Please note that all values here are machine-learned estimates of the indicated method's results, not actual calculations or measurements. Some random noise has been added.

With surrogate HSE06, the binding energy (positive if they attract) (between neutral defects) for the complex formed by zinc-site germanium and zinc-site phosphorus (Ge_{Zn}–P_{Zn}) in cubic ZnTe is 0.6 eV.
For the binding energy (positive if they attract) (between neutral defects) for the (Zr_i + V_Te) complex in cubic zinc telluride, the surrogate HSE06 value is 1.8 eV.
For the binding energy (energy released when two neutral defects form a neutral pair) of ML WSe2 containing Te on the Se sublattice and one B atom adsorbed on the sheet as nearest neighbours, surrogate HSE06 yields 0.9 eV.
System: Mn on Al's site next to interstitial Cu in theta-Al2O3 (C2/m); functional: surrogate HSE06; pair binding energy for neutral pair from neutral constituents (energy released on pairing): 1.6 eV.
Within the surrogate HSE06 approximation, the pair binding energy (isolated defects minus complex) for neutral pair from neutral constituents for Na on Zn's site next to Re on Zn's site in zinc-blende ZnSe (F-43m) takes the value 3.0 eV.
System: a Sc dopant on a B site adjacent to a Li dopant on a B site in zinc-blende BAs; functional: surrogate HSE06; binding energy of the complex for neutral defects (energy released on pairing): 1.76 eV.
At the surrogate HSE06 level, the complex binding energy (neutral defects, isolated defects minus complex) for arsenic replacing nitrogen adjacent to arsenic replacing nitrogen in 2H-AlN is about 0.37 eV.
Checked the surrogate HSE06 complex binding energy (isolated defects minus complex) for neutral defects for interstitial Ag next to interstitial Na in HfO2 (Pca21) and got 1.31 eV.
